Estimates from a network trained on simulations for real and hypothetical materials (not first-principles results)

We ran ML-r2SCAN+U shifted to the HSE06 gap on CoF2 (space group P-31m) and found that its efficiency of an ideal solar cell 0.5 μm thick by direct absorption is 0.0 %.

When KAl2In3P2O8As2 (space group R3m) is calculated with ML-r2SCAN shifted to the HSE06 gap, the efficiency of an ideal solar cell 0.5 μm thick by direct absorption is 3.9 %.